A fitted model's guesses for materials that may not exist

Task: estimate the ML-DFT (r2SCAN) result for a V_{O}⁰ center in C₁₃H₁₄O₆ in P-1 (O-rich regime).
Answer: defect formation energy 2.2 eV

Task: estimate the ML-DFT (r2SCAN) result for a V_{Rh}⁰ center in InRh₂Zr in Cmcm (Rh-rich regime).
Answer: defect formation energy 1.6 eV

Task: estimate the ML-DFT (r2SCAN) result for a V_{Mn}⁰ center in MnMgSe₂ in R-3m (Mn-rich regime).
Answer: defect formation energy 2.3 eV

Q: What does ML-DFT (r2SCAN) give for a V_{Co}⁰ center in GaTiCo₂ in Fm-3m (Co-rich regime)?
A: The defect formation energy is 1.1 eV.

Q: What does ML-r²SCAN+U give for a neutral Sb vacancy in Ca2MnSbO6 in P-1 (Sb-rich)?
A: The defect formation energy is 7.0 eV.

Task: estimate the ML-DFT (r2SCAN) result for a V_{Si}⁰ center in Si₈Mo₁₆N₃ in I4/mmm (Si-rich regime).
Answer: defect formation energy 1.8 eV

Task: estimate the ML-DFT (r2SCAN) result for a V_{O}⁰ center in Mg₃B₆O₁₁F₂ in P2₁ (O-rich regime).
Answer: defect formation energy 6.5 eV

Task: estimate the ML-r²SCAN+U result for a V_{Fe}⁰ center in WFeAcYO₆ in P2₁ (Fe-rich regime).
Answer: defect formation energy 0.5 eV

Task: estimate the ML-r²SCAN+U+rVV10 result for a neutral Ta vacancy in TaAlNi2BiMoO11 in P-1 (Ta-rich).
Answer: defect formation energy 13.3 eV

Q: What does ML-DFT (r2SCAN) give for a V_{Fr}⁰ center in FrDy₂Te in P6₃/mmc (Fr-rich regime)?
A: The defect formation energy is 1.1 eV.

Task: estimate the ML-DFT (r2SCAN) result for a Vac_{Pt}⁰ center in Al₄Pt₂Ir₄VTa₅Sb₂ in C2 (Pt-rich regime).
Answer: defect formation energy 4.6 eV

Task: estimate the ML-DFT (r2SCAN) result for a V_{O}⁰ center in IrMg₂YbO₆ in P2₁/c (O-rich regime).
Answer: defect formation energy 3.2 eV